Estimated by a model fitted to DFT

Calculations on the carbon–scandium complex (C_Mg–Sc_Mg) in magnesia with ML-predicted hybrid DFT (HSE06) yield a binding energy Eb (C_Mg^{-3} + Sc_Mg^{0} + e⁻ → (C_Mg–Sc_Mg)^{-4}, > 0 is attractive) of 2.74 eV.